Crystal; Space group; Case; Method; ΔE_f [eV]
orthorhombic MoO13P4; No. 19; neutral P monovacancy (V_P), P-rich growth conditions; ML-r²SCAN; 10.41
orthorhombic niobium boride Nb5B3; No. 62; neutral B monovacancy (V_B), B-rich growth conditions; ML-GGA-PBEsol; 3.12
orthorhombic Ag2HgSe4Si; No. 31; neutral Ag monovacancy (V_Ag), Ag-rich growth conditions; ML-r²SCAN; 0.39
rhombohedral copper cadmium gallium sulfide CuCd2GaS4; No. 146; neutral S monovacancy (V_S), S-rich growth conditions; ML-r²SCAN; 2.60
orthorhombic AsNNb3; No. 63; neutral N monovacancy (V_N), N-rich growth conditions; ML-r²SCAN; 2.12
BiIn3S6; P21/m; neutral In vacancy, In-rich; ML-r2SCAN+rVV10; 4.04
monoclinic intermetallic Ba3AuIn2; No. 15; neutral Au monovacancy (V_Au), Au-rich growth conditions; ML-r²SCAN; 1.51
tetragonal zinc fluoride ZnF2; No. 136; neutral Zn monovacancy (V_Zn), Zn-rich growth conditions; ML-r²SCAN; 9.04
GdPaZr6O16; I-4m2; neutral O vacancy, O-rich; ML-r²SCAN; 5.70
hexagonal barium carbide Ba3C; No. 193; neutral C monovacancy (V_C), C-rich growth conditions; ML-r2SCAN+rVV10; 0.80
monoclinic BeNiO6Si2; No. 15; neutral O monovacancy (V_O), O-rich growth conditions; ML-r2SCANh; 6.01
orthorhombic CoCu2Se4Si; No. 31; neutral Se monovacancy (V_Se), Se-rich growth conditions; ML-r2SCAN+rVV10; 2.81
trigonal Mn4Rh11Sc2SmZr; No. 156; neutral Mn monovacancy (V_Mn), Mn-rich growth conditions; ML-r²SCAN; 2.03
tetragonal intermetallic MgZn4Ga4; No. 139; neutral Mg monovacancy (V_Mg), Mg-rich growth conditions; ML-r²SCAN; 0.23
cubic sodium radium rhenium oxide NaRa2ReO6; No. 225; neutral Ra monovacancy (V_Ra), Ra-rich growth conditions; ML-r²SCAN; 9.30
YAl3Ga4O12; P-1; neutral Ga vacancy, Ga-rich; ML-r²SCAN; 9.49
rhombohedral NPThZn; No. 166; neutral N monovacancy (V_N), N-rich growth conditions; ML-r²SCAN; 3.93
rhombohedral Be2S3SeZn2; No. 146; neutral S monovacancy (V_S), S-rich growth conditions; ML-r2SCAN+rVV10; 4.20
orthorhombic strontium chromium telluride SrCr2Te4; No. 59; neutral Cr monovacancy (V_Cr), Cr-rich growth conditions; ML-r2SCAN+U; 2.44
cubic scandium bismuth telluride Sc4Bi3Te; No. 221; neutral Te monovacancy (V_Te), Te-rich growth conditions; ML-r²SCAN; 3.95
TbCd2; P6/mmm; neutral Tb vacancy, Tb-rich; ML-r²SCAN; 2.23
VReAlC; P-3m1; neutral C vacancy, C-rich; ML-r²SCAN; 0.40
monoclinic ErHO5S; No. 14; neutral H monovacancy (V_H), H-rich growth conditions; ML-r²SCAN; 3.28
ZnAlSbSe; R3m; neutral Se vacancy, Se-rich; ML-r2SCAN+rVV10; 3.97